Machine-learning estimates, not calculations

At the estimated r²SCAN+rVV10 level, an InF$_3$ (01-12) [R-3c]/Sr$_3$V$_2$O$_8$ (0001) [R-3m] junction shows an interface separation energy of 0.74 J m⁻².

According to estimated r²SCAN+rVV10, a ZrRh$_3$ (100) [Pm-3m]/ScS (100) [Fm-3m] junction has an interface separation energy of 2.83 J m⁻².

According to estimated r²SCAN+rVV10, I4/mmm NbGa3(112) on Fm-3m Ag(100) has an interface separation energy of 2.12 J m⁻².

At the estimated r²SCAN+rVV10 level, a TiSi (110) [Pnma]/ZrB$_{12}$ (100) [Fm-3m] junction shows an interface separation energy of 3.13 J m⁻².

According to estimated r²SCAN+rVV10, a CuAlTe$_2$ (110) [I-42d]/CdSnP$_2$ (110) [I-42d] junction has an interface separation energy of 1.32 J m⁻².

At the estimated r²SCAN+rVV10 level, an Ag$_2$BaGeS$_4$ (001) [I-42m]/CdTe (100) [F-43m] junction shows an interface separation energy of 0.68 J m⁻².

At the estimated r²SCAN+rVV10 level, a Lu$_2$Ti$_2$O$_7$ (100) [Fd-3m]/ScAlN$_2$ (010) [Pmc2$_1$] [wurtzite (10-10)] junction shows an interface separation energy of 1.54 J m⁻².

At the estimated r²SCAN+rVV10 level, a TmAu (100) [Pm-3m]/LaPd$_3$ (110) [Pm-3m] junction shows an interface separation energy of 3.46 J m⁻².